Predictions of a model fitted to DFT

ML-r²SCAN+rVV10 with HSE06 band edges gives Ag on Te's site in MgCd4Te5 (space group I-4m2) (remark: further charges may be stable) a charge-state transition level (0/-) referenced to the VBM of 1.34 eV.

ML-r²SCAN+rVV10 with HSE06 band edges gives a substitutional magnesium impurity at the indium site (Mg(In)) in strontium indium sulfide (SrIn₂S₄) (space group Fddd) (remark: further charges may be stable) a charge-state transition level (0/-) referenced to the VBM of 0.70 eV.

ML-HSE06 gives a substitutional nitrogen impurity at the sulfur site (N(S)) in zirconium trisulfide (ZrS₃) (space group P2₁/m) (remark: further charges may be stable) a charge-state transition level (0/-) referenced to the VBM of 1.23 eV.

ML-r²SCAN with HSE06 band edges gives a substitutional tin impurity at the bismuth site (Sn(Bi)) in BiSb₃O₉ (space group P2₁/m) (remark: further charges may be stable) a charge-state transition level (0/-) referenced to the VBM of 2.27 eV.

ML-DD-RSH-CAM predicts that Nb on N's site in BN (space group P63mc) (remark: further charges may be stable) has a charge-state transition level (0/-) referenced to the VBM of 4.39 eV.

ML-r²SCAN+rVV10 with HSE06 band edges predicts that a nitrogen vacancy defect (Vac(N)) in Si₂(CN₂)N₂ (space group Aea2) (remark: further charges may be stable) has a charge-state transition level (0/-) referenced to the VBM of 3.90 eV.

ML-r²SCAN+rVV10 with HSE06 band edges predicts that a substitutional indium impurity at the germanium site (In(Ge)) in germanium diselenide (GeSe₂) (space group Fdd2) (remark: further charges may be stable) has a charge-state transition level (0/-) referenced to the VBM of 0.73 eV.

ML-DD-RSH-CAM gives a substitutional aluminum impurity at the tin site (Al(Sn)) in ordered SnSe₀.₅S₀.₅ (space group P2₁/m) (remark: further charges may be stable) a charge-state transition level (0/-) referenced to the VBM of 0.71 eV.

ML-r²SCAN+rVV10 with HSE06 band edges gives a substitutional aluminum impurity at the tin site (Al(Sn)) in ordered Mg₀.₅Hg₀.₅SnAs₂ (space group I4̄) (remark: further charges may be stable) a charge-state transition level (0/-) referenced to the VBM of 0.01 eV.

ML-r²SCAN+rVV10 with HSE06 band edges gives a substitutional antimony impurity at the tellurium site (Sb(Te)) in bismuth telluride (Bi₂Te₃) (space group R3̄m) (remark: further charges may be stable) a charge-state transition level (0/-) referenced to the VBM of 0.00 eV.

ML-HSE06 predicts that a substitutional strontium impurity at the bismuth site (Sr(Bi)) in Bi₆SeO₁₂ (space group R3̄) (remark: further charges may be stable) has a charge-state transition level (0/-) referenced to the VBM of 0.60 eV.

ML-r²SCAN with HSE06 band edges predicts that a substitutional holmium impurity at the thorium site (Ho(Th)) in ThRu₄As₁₀P₂ (space group Imm2) (remark: further charges may be stable; 4f levels left out) has a charge-state transition level (0/-) referenced to the VBM of 0.00 eV.

ML-r²SCAN+rVV10 with HSE06 band edges predicts that a chromium vacancy defect (Vac(Cr)) in MgCr₄Se₇ (space group P3̄m1) (remark: further charges may be stable) has a charge-state transition level (0/-) referenced to the VBM of 0.29 eV.

ML-r²SCAN+rVV10 with HSE06 band edges gives a selenium-on-arsenic antisite defect (Se(As)) in ordered CsAsSe₂.₂₅S₀.₇₅ (space group Cc) (remark: further charges may be stable) a charge-state transition level (0/-) referenced to the VBM of 1.13 eV.

ML-HSE06 gives a substitutional magnesium impurity at the aluminum site (Mg(Al)) in ordered Ga₀.₂₅Al₀.₇₅As (space group P4̄3m) (remark: further charges may be stable) a charge-state transition level (0/-) referenced to the VBM of 0.06 eV.

ML-r²SCAN with HSE06 band edges gives Eu on Li's site in Cs2LiVO4 (space group I-4) (remark: further charges may be stable) a charge-state transition level (0/-) referenced to the VBM of 5.24 eV.

ML-r²SCAN with HSE06 band edges predicts that B on Ge's site in GeTi3O8 (space group P3221) (remark: further charges may be stable) has a charge-state transition level (0/-) referenced to the VBM of 1.69 eV.

ML-DD-RSH-CAM predicts that Li on Mg's site in Cu2MgSiSe4 (space group Pmn21) (remark: further charges may be stable) has a charge-state transition level (0/-) referenced to the VBM of 0.27 eV.

ML-r²SCAN with HSE06 band edges gives a substitutional vanadium impurity at the niobium site in Ba₂GaNbO₆ (space group Fm3̄m) (remark: further charges may be stable) a charge-state transition level (0/-) referenced to the VBM of 2.72 eV.

ML-r²SCAN with HSE06 band edges predicts that a substitutional magnesium impurity at the gallium site (Mg(Ga)) in AgCd₂GaS₄ (space group Pmn2₁) (remark: further charges may be stable) has a charge-state transition level (0/-) referenced to the VBM of 0.32 eV.

ML-DD-RSH-CAM gives a substitutional iodine impurity at the sulfur site (I(S)) in Bi₂SiS₅ (space group C2/c) (remark: further charges may be stable) a charge-state transition level (0/-) referenced to the VBM of 2.34 eV.

ML-r²SCAN with HSE06 band edges gives a substitutional barium impurity at the indium site (Ba(In)) in ordered In₀.₇₅Ga₀.₂₅P (space group P4̄m2) (remark: further charges may be stable) a charge-state transition level (0/-) referenced to the VBM of 0.27 eV.

ML-HSE06 predicts that a neodymium vacancy defect (Vac(Nd)) in Li₅Nd₄Si₄O₁₆F (space group I4̄) (remark: further charges may be stable; 4f levels left out) has a charge-state transition level (0/-) referenced to the VBM of 1.24 eV.

ML-r²SCAN with HSE06 band edges gives a substitutional lithium impurity at the mercury site (Li(Hg)) in Ag₂HgSiS₄ (space group I4̄2m) (remark: further charges may be stable) a charge-state transition level (0/-) referenced to the VBM of 0.08 eV.